Approximate values: calculated results with some random noise added.

Checked the approximate r2SCAN+rVV10 with HSE06 band edges valence band step from the top layer to the bottom layer for 1L-MoSTe/1L-WSeS (remark: this method failed a lab check: barrier for holes) and got about -1.19 eV.
Density functional theory with approximate r2SCAN+rVV10 with HSE06 band edges puts the valence band step from the top layer to the bottom layer for 1L-InOBr/1L-ZrSeS (remark: this method failed a lab check: barrier for holes) at about 1.3 eV.
Based on approximate r2SCAN+rVV10 with HSE06 band edges, the valence band step from the top layer to the bottom layer for 1L-MoSeS/1L-HfS2 (remark: this method failed a lab check: barrier for holes) is estimated at -1.0 eV.
Q: What is the approximate r2SCAN+rVV10 with HSE06 band edges valence band step from the top layer to the bottom layer for MgPSe3 on GaTe (remark: this method failed a lab check: barrier for holes)? A: about 0.7 eV.
For 1L-MoSSe/1L-MoS2 (remark: this method failed a lab check: barrier for holes), the valence band step from the top layer to the bottom layer expected from approximate r2SCAN+rVV10 with HSE06 band edges is about -0.63 eV.
At the approximate r2SCAN+rVV10 with HSE06 band edges level, the valence band step from the top layer to the bottom layer for 1L-TeO2/1L-SnS (remark: this method failed a lab check: barrier for holes) is 1.81 eV.
The value we adopt for the approximate r2SCAN+rVV10 with HSE06 band edges valence band step from the top layer to the bottom layer of 1L-CdPSe3/1L-ZrNI (remark: this method failed a lab check: barrier for holes) is 0.3 eV.
Going by approximate r2SCAN+rVV10 with HSE06 band edges, the valence band step from the top layer to the bottom layer for 1L-PtSSe/1L-PbFI (remark: this method failed a lab check: barrier for holes) should be -1.18 eV.
Within the approximate r2SCAN+rVV10 with HSE06 band edges approximation, the valence band step from the top layer to the bottom layer for 1L-PtSSe/1L-HfS2 (remark: this method failed a lab check: barrier for holes) takes the value -1.0 eV.
What does approximate r2SCAN+rVV10 with HSE06 band edges give for the valence band step from the top layer to the bottom layer of InOBr on SnSe2 (remark: this method failed a lab check: barrier for holes)? 1.74 eV.
If you need the valence band step from the top layer to the bottom layer for 1L-ZrSSe/1L-GaTe (remark: this method failed a lab check: barrier for holes), approximate r2SCAN+rVV10 with HSE06 band edges gives about 0.6 eV.
Note that the approximate r2SCAN+rVV10 with HSE06 band edges valence band step from the top layer to the bottom layer for CaFI on MoTe2 (remark: this method failed a lab check: barrier for holes) is about 1.3 eV.
According to approximate r2SCAN+rVV10 with HSE06 band edges, the valence band step from the top layer to the bottom layer for 1L-ZrNI/1L-MoSe2 (remark: this method failed a lab check: barrier for holes) equals 0.0 eV.
For reference, the approximate r2SCAN+rVV10 with HSE06 band edges valence band step from the top layer to the bottom layer for 1L-HfNI/1L-phosphorene (remark: this method failed a lab check: barrier for holes) is about 0.0 eV.
Estimated valence band step from the top layer to the bottom layer for HfSeS on MoSi2N4 (remark: this method failed a lab check: barrier for holes) (approximate r2SCAN+rVV10 with HSE06 band edges): -0.1 eV.
For the valence band step from the top layer to the bottom layer of 1L-In2Se3-tet/1L-Bi2Se3 (remark: unreliable, as it has next to no gap; this method failed a lab check: barrier for holes), approximate r2SCAN+rVV10 with HSE06 band edges yields -0.36 eV.
